Surrogate-model predictions

R3̄m aluminum carbide (0001) covered by Fd3̄m LaPt₂ (111); surrogate r2SCAN+rVV10 (remark: this method failed a lab check: work of separation); work of separation per unit area 2.12 J/m^2
Cmcm BaPd (010) covered by P6/mmm tantalum diboride (101̄2); surrogate r2SCAN+rVV10; work of separation per unit area 2.26 J/m^2
F4̄3m ErAuSn (110) covered by C2 Ni₅Ge₃ (100); surrogate r2SCAN+rVV10 (remark: this method failed a lab check: work of separation); work of separation per unit area 2.82 J/m^2
Pm3̄n niobium-tin (100) covered by Cmce gallium (001); surrogate r2SCAN+rVV10; work of separation per unit area 3.24 J/m^2
Pnma strontium stannate (001) covered by P4̄m2 AlInP₂ (112) [zincblende (110)]; surrogate r2SCAN+rVV10; work of separation per unit area 1.75 J/m^2
F4̄3m indium phosphide (111)B covered by Pm3̄m cobalt aluminide (110); surrogate r2SCAN+rVV10 (remark: this method failed a lab check: work of separation); work of separation per unit area 2.31 J/m^2
P3̄m1 BaMg₂Sb₂ (0001) covered by I4̄2d copper aluminum disulfide (101); surrogate r2SCAN+rVV10; work of separation per unit area 0.7 J/m^2
ruthenium diboride-type osmium diboride (210) with a gold (111) overlayer; surrogate r2SCAN+rVV10 (remark: this method has passed no lab check, and failed one on pairs that react); interface separation energy 2.36 J/m^2
I4/mcm ditantalum silicide (112) covered by Pm3̄m cobalt aluminide (111); surrogate r2SCAN+rVV10; work of separation per unit area 5.04 J/m^2
P3̄m1 Ag₂BaS₂ (101̄1) covered by Fm3̄m aluminum (111); surrogate r2SCAN+rVV10 (remark: this method failed a lab check: work of separation); work of separation per unit area 0.85 J/m^2
I4/mcm CsN3(110) on Fm-3m Li2Te(111); surrogate r2SCAN+rVV10; work of separation per unit area 0.28 J/m^2
C2/m bismuth diselenide (101̄) covered by Cmcm hafnium pentatelluride (010); surrogate r2SCAN+rVV10 (remark: this method failed a lab check: work of separation); work of separation per unit area 0.31 J/m^2
R3m indium monoselenide (0001) covered by Pm3̄m ZrRh₃ (111); surrogate r2SCAN+rVV10 (remark: this method failed a lab check: work of separation); work of separation per unit area 1.32 J/m^2
P6₃/mmc SrCuAs (101̄2) covered by I4̄ Zr₃Te (101); surrogate r2SCAN+rVV10 (remark: this method failed a lab check: work of separation); work of separation per unit area 1.72 J/m^2
C40-type tantalum disilicide (101̄1) with a rhodium (111) overlayer; surrogate r2SCAN+rVV10 (remark: this method has passed no lab check, and failed one on pairs that react); interface separation energy 4.75 J/m^2
Pm3̄m TmIn₃ (100) covered by P4₂/mnm CoGa₃ (001); surrogate r2SCAN+rVV10; work of separation per unit area 2.44 J/m^2